{"formula": "Ru₂La₂Si₂C", "sg": "C2/m, No. 12", "xc": "ML-r2SCAN meta-GGA", "bulk modulus [GPa]": 100}
{"formula": "Ni₆RaS₈", "sg": "R3̄, No. 148", "xc": "ML-r2SCAN meta-GGA", "bulk modulus [GPa]": 58}